a-CoBPC (atomic ratio Co:B:P:C = 56:9:24:11) by ML-DFT (r2SCAN) (remark: a learned potential made the glass; the modulus is about 15% above a fully relaxed glass's) -> Young's modulus 170 GPa
MnCdI$_4$ [C2/m, no. 12] by ML-hybrid DFT (HSE06) -> electronic permittivity 4.73
MnPdO$_3$ [R$\bar{3}$, no. 148], (10$\bar{1}$4) surface, from the bulk band edges by ML-hybrid DFT (HSE06) -> ionization potential 7.01 eV
PtFrIO$_6$ [P312, no. 149], (0001) surface by an ML model of the study of adsorption in HSE06+D4 (starting from r²SCAN's structures) -> adsorption energy of OH by HSE06+D4 1.98 eV
Mg2Mo3O8 [P63mc], N on O's site by ML-hybrid DFT (HSE06) (remark: further charges may be stable) -> transition level above valence band (0/-1) 1.16 eV
a-Ti–Te–O (16.7 at.% Ti, 16.7 at.% Te and 66.7 at.% O) by ML-DFT (r2SCAN) (remark: a learned potential made the glass) -> static dielectric constant 24.8
a-Hf–Sc–Al–La–O (15.8 at.% Hf, 12.9 at.% Sc, 5.9 at.% Al, 2.2 at.% La and 63.2 at.% O) by ML-r²SCAN+rVV10 (remark: a learned potential made the glass) -> Young's modulus 138 GPa
Ni$_3$Cd$_2$Al$_2$Ge$_2$O$_{12}$ [P6$_3$, no. 173] by ML-DFT (r2SCAN) -> mean lattice thermal conductivity with one isotope of each element at 300 K by the Boltzmann equation in r2SCAN 5.0 W/(m K)